Properties predicted by machine learning for real and hypothetical materials (not calculations):

ML-r²SCAN run on amorphous Al64Ta33Si3 (remark: a learned potential made the glass; the modulus is about 15% above a fully relaxed glass's) finished: Young's modulus = 149 GPa
ML-PBEsol run on orthorhombic Bi4O5 (No. 65) finished: bulk modulus = 52 GPa